Crystal & Symmetry & Functional & Spectral reflectance R(λ) at 650 nm [%] \\
\hline
Y₃Tm₅As₈ & R-3m & ML-r2SCAN+rVV10 & 38 \\
Ru₁₄ReLi₂N₄ & P1 & ML-r²SCAN & 66 \\
SnFe₈In₅V & P-6 & ML-r²SCAN & 57 \\
Ni₅Si₂P₃ & Pbca & ML-r²SCAN & 55 \\
VPt2Ag & P4/mmm & ML-r²SCAN & 62 \\
Ga₄Au₃CuBa₂ & P-4m2 & ML-r²SCAN & 66 \\
Y3GeSe2 & Immm & ML-r²SCAN & 31 \\
PtNb₂Cu₂ & I4/mmm & ML-r²SCAN & 60 \\
LiTaGe & Pnma & ML-r²SCAN & 50 \\
Sc₃Se₄ & I4/mmm & ML-r2SCAN+rVV10 & 23 \\
SrGe₃ & P6₃/mmc & ML-r²SCAN & 60 \\
Ga₆Au₃Al₂ & P-62m & ML-r²SCAN & 68 \\
AuOs₃Ir₃Al₇ & Pmm2 & ML-r²SCAN & 47 \\
AlAuZnZr & P-6m2 & ML-r²SCAN & 52 \\
ZnNi₄Pd & F-43m & ML-r²SCAN & 65 \\
TaNb₂B₂ & P4/mnc & ML-r²SCAN & 54 \\
RhTa₂C₂ & P4/mbm & ML-r²SCAN & 50 \\
TaHf₂Lu₃N₆ & C2/m & ML-r²SCAN & 82 \\
Zr3VRu2 & P4/mmm & ML-r²SCAN & 56 \\
TaTi₄Sb₅ & P4/mmm & ML-r²SCAN & 49 \\
Ni₂CaC₄ & I4/mmm & ML-r²SCAN & 44 \\
PdMgY₄ & F-43m & ML-r²SCAN & 54 \\
Rh₈CoTi₇Sr₈ & Immm & ML-r²SCAN & 49 \\
Al₂Au₂AgFr & P-3m1 & ML-r²SCAN & 59 \\